Estimates, from a fitted model

For each compound: ML-estimated Debye temperature [K]; ML-estimated volume per atom [Å³ per atom]; ML-estimated room-temperature thermal conductivity [W/mK]
NiP₂Pd₂ = 290, 13.39, 23.0
SrSc₂Pb intermetallic = 230, 28.3, 3.07
Fe₀.₇₃₈Pt₀.₄₉₂TaTe₃ (iron platinum tantalum telluride) [P2₁/m, monoclinic] = 170, 24.6, 1.36
Ca₂Ge₃Te = 280, 25.0, 8.3
Ca2YbRh2 = 210, 23.5, 34.6
K₄SnTe₃ (potassium tin telluride) = 140, 40.7, 0.86
CCu₂N₂Y = 360, 13.46, 3.43
EuFe₆Sn₆ intermetallic = 320, 17.80, 7.0